Surrogate-model predictions

According to ML-estimated r²SCAN+rVV10, a Nb3Au (100)/MnSe (100) junction (remark: this method failed a lab check: work of separation) has a work of separation of 2.3 J/m².